{"formula": "K2In2As3", "sg": "C2/m", "case": "(130) surface", "xc": "ML-DFT-r2SCAN", "surface energy [J/m²]": 0.37}
{"formula": "Mg14Nb8InO3", "sg": "R-3m", "case": "(10-11) surface", "xc": "ML-DFT-r2SCAN", "surface energy [J/m²]": 1.20}
{"formula": "Y3ScCo2Si4B4Rh6", "sg": "P1", "case": "(100) surface", "xc": "ML-DFT-r2SCAN", "surface energy [J/m²]": 1.97}
{"formula": "RbSmO2", "sg": "P4_2/mnm, #136", "case": "(110) facet", "xc": "ML-DFT-r2SCAN", "surface energy [J/m²]": 0.62}